single-layer Bi2Te3 supported on Ta (100) / ML-r2SCAN+rVV10 / unrelaxed work of separation W_sep 4.3 J/m^2
monolayer SnS on Sb(01-12) / ML-r2SCAN+rVV10 / unrelaxed work of separation W_sep 0.4 J/m^2
single-layer WSe2 supported on Sc (0001) / ML-r2SCAN+rVV10 / unrelaxed work of separation W_sep 1.8 J/m^2
single-layer ZrS2 supported on TiTe2 / ML-r2SCAN+rVV10 / unrelaxed work of separation W_sep 0.3 J/m^2
single-layer PtTe2 supported on V (110) / ML-r2SCAN+rVV10 / unrelaxed work of separation W_sep 2.2 J/m^2
single-layer Bi2Se3 supported on Zn (10-10) / ML-r2SCAN+rVV10 / unrelaxed work of separation W_sep 0.4 J/m^2
single-layer BiOBr supported on Ni (111) / ML-r2SCAN+rVV10 / unrelaxed work of separation W_sep 0.5 J/m^2
single-layer WSSe (Se side down) supported on Au (100) / ML-r2SCAN+rVV10 / unrelaxed work of separation W_sep 0.7 J/m^2